Values estimated by a neural network for materials that may not exist.

[ML-r²SCAN+rVV10] amorphous silicon calcium oxynitride (Si0.71Ca0.29O0.983N0.484) (remark: a learned potential made the glass): E = 103 GPa
[ML-r²SCAN+rVV10] amorphous Sb0.62N0.38 (mass density 2.467 g cm⁻³) (remark: a learned potential made the glass): E = 61 GPa